glassy Se-La (5 at.% La, balance Se)
functional: ML-r²SCAN+rVV10
remark: a learned potential made the glass
gravimetric density: 4.36 g/cm^3

Ca3Al6SnPb2O16 in P-1
functional: ML-HSE06
ε_inf: 3.23

K3Mg2US6 in C2/m
functional: ML-r2SCAN
electron effective mass m*: 8.1 m0

Zr2AgC in P21/m, (10-2) surface
functional: ML-r2SCAN
γ_surf: 1.54 J/m²

barium gadolinium indium sulfide Ba3GdInS6 in R-3c
functional: ML-r²SCAN+rVV10
shear modulus μ: 31.1 GPa

Ca3P4O13 in C2/c, (011) surface
functional: ML-r2SCAN
γ_surf: 0.65 J/m²

La2Cu4Rh3Ga intermetallic in P-4m2
functional: ML-r2SCAN
intraband plasma frequency: 3.36 eV

WBa3O5Cl2 in Cmcm
functional: ML-r2SCAN
bulk elastic modulus: 51.6 GPa

LaTaFe4Ir intermetallic in F-43m
functional: ML-r2SCAN
estimated band gap: 0.00 eV

In2Ag2Te3S in C2, H_{i} defect, growth conditions most conducive to defect formation
functional: ML-r²SCAN+rVV10 with HSE06 band edges
remark: further charges may be stable
defect formation energy with E_F halfway between the VBM and CBM: 1.40 eV

Al4Ru intermetallic in R-3m, (01-18) slab
functional: ML-r2SCAN
γ_surf: 1.21 J/m²

ScNiPdMg intermetallic in F-43m
functional: ML-r2SCAN
E_f: -0.56 eV atom⁻¹

a-Zr0.9Hf0.1O2/4H-SiC gate stack
functional: ML-r²SCAN with hybrid band edges
remark: a learned potential made the glass; this method failed a lab check
conduction band offset (Zr0.9Hf0.1O2 relative to 4H-SiC): 0.34 eV

glassy GeYON (26.8 at.% Ge, 12.6 at.% Y, 37 at.% O and 23.6 at.% N)
functional: an ML model of a learned potential
specific mass: 4.53 g/cm^3

VTa2K8Cs4Se12 in P-4
functional: ML-r2SCAN
hole effective mass: 27.4 m0

In0.1875Al0.8125As/In0.5Al0.5As on GaAs(001)
functional: ML-HSE06+SOC
remark: this method failed a lab check
valence band offset (In0.1875Al0.8125As relative to In0.5Al0.5As): -0.26 eV

Ge5Si in C2/m
functional: ML-r2SCAN
bulk elastic modulus: 73 GPa

Ta3Mn12Zn5Pt16 intermetallic in Pnma
functional: ML-r2SCAN
bulk elastic modulus: 174 GPa

BaCoO5As in C2/c
functional: ML-r2SCAN
remark: without LO-TO splitting
ω_max(Γ): 856 1/cm

Al in Fm-3m, dilute Ru solute
functional: ML-r2SCAN
solution enthalpy referenced to the pure solute element: -1.84 eV

Pm2SiO4Se in Pbcm
functional: ML-r2SCAN
electron effective mass m*: 1.47 m0

calcium yttrium nickel fluoride CaY8Ni3F32 in C2/m
functional: ML-r²SCAN+U
remark: without LO-TO splitting
ω_max(Γ): 549 1/cm

a-HfO2 with a ReMo metal gate
functional: ML-r2SCAN
remark: a learned potential made the glass; this method failed a lab check
effective metal work function: 3.93 eV

ScBi7Ge8Te20 in Cm
functional: ML-HSE06
estimated band gap: 0.97 eV